{"formula": "Y2MgSn", "sg": "No. 123", "xc": "ML-r2SCAN", "imaginary dielectric function ε2 (interband only) at 3 eV": 12.6}
{"formula": "Ba4AgGa", "sg": "No. 123", "xc": "ML-r2SCAN+rVV10", "imaginary dielectric function ε2 (interband only) at 3 eV": 5.65}
{"formula": "Sn3S2Se", "sg": "No. 71", "xc": "ML-r2SCAN+rVV10", "imaginary dielectric function ε2 (interband only) at 3 eV": 23.7}
{"formula": "Y3RuSb4", "sg": "No. 164", "xc": "ML-r2SCAN", "imaginary dielectric function ε2 (interband only) at 3 eV": 12.0}
{"formula": "TaCa4W3", "sg": "No. 53", "xc": "ML-r2SCAN", "imaginary dielectric function ε2 (interband only) at 3 eV": 10.9}
{"formula": "Mg2IrO4", "sg": "No. 139", "xc": "ML-r2SCAN", "imaginary dielectric function ε2 (interband only) at 3 eV": 1.01}
{"formula": "Zr12Al3In4Sn5N10", "sg": "P-6m2", "xc": "ML-r2SCAN", "imaginary dielectric function ε2 (interband only) at 3 eV": 13.8}
{"formula": "Hf16Ga40Mo7W", "sg": "C2", "xc": "ML-r2SCAN", "imaginary dielectric function ε2 (interband only) at 3 eV": 20.8}
{"formula": "Si3TiGe4", "sg": "No. 59", "xc": "ML-r2SCAN", "imaginary dielectric function ε2 (interband only) at 3 eV": 21.8}
{"formula": "DyVB4", "sg": "Cmmm", "xc": "ML-r2SCAN", "imaginary dielectric function ε2 (interband only) at 3 eV": 13.6}
{"formula": "Co3Si5", "sg": "No. 166", "xc": "ML-r2SCAN", "imaginary dielectric function ε2 (interband only) at 3 eV": 10.5}
{"formula": "PdPtZn6", "sg": "C2/m", "xc": "ML-r2SCAN", "imaginary dielectric function ε2 (interband only) at 3 eV": 10.7}
{"formula": "SrCu2GaPd", "sg": "P4/nmm", "xc": "ML-r2SCAN", "imaginary dielectric function ε2 (interband only) at 3 eV": 6.71}
{"formula": "TiTaSiC", "sg": "P-3m1", "xc": "ML-r2SCAN", "imaginary dielectric function ε2 (interband only) at 3 eV": 15.8}
{"formula": "La4ZnGaC2", "sg": "No. 187", "xc": "ML-r2SCAN", "imaginary dielectric function ε2 (interband only) at 3 eV": 8.6}
{"formula": "Y3RuIn3Sn2", "sg": "P-62m", "xc": "ML-r2SCAN", "imaginary dielectric function ε2 (interband only) at 3 eV": 21.6}
{"formula": "Mg8MnCu2Rh2Au12", "sg": "No. 115", "xc": "ML-r2SCAN", "imaginary dielectric function ε2 (interband only) at 3 eV": 8.3}
{"formula": "Mo3Al4B2", "sg": "P21/m", "xc": "ML-r2SCAN", "imaginary dielectric function ε2 (interband only) at 3 eV": 18.1}
{"formula": "Y2MgAu", "sg": "No. 123", "xc": "ML-r2SCAN", "imaginary dielectric function ε2 (interband only) at 3 eV": 8.5}
{"formula": "InTa5Nb4", "sg": "P4/mmm", "xc": "ML-r2SCAN", "imaginary dielectric function ε2 (interband only) at 3 eV": 16.5}
{"formula": "La6Sn4Te5SeO2", "sg": "P-6", "xc": "ML-r2SCAN+rVV10", "imaginary dielectric function ε2 (interband only) at 3 eV": 11.0}
{"formula": "NbFe7Co6B5", "sg": "No. 28", "xc": "ML-r2SCAN", "imaginary dielectric function ε2 (interband only) at 3 eV": 17.0}
{"formula": "Sr2RuCoSi2", "sg": "P-4m2", "xc": "ML-r2SCAN", "imaginary dielectric function ε2 (interband only) at 3 eV": 7.9}
{"formula": "Ti2CrCu", "sg": "No. 123", "xc": "ML-r2SCAN", "imaginary dielectric function ε2 (interband only) at 3 eV": 19.0}